Neural-network predictions (not calculations)

Y2ScAg [Imm2], (001) slab
functional: ML-DFT (r2SCAN)
WF: 2.99 eV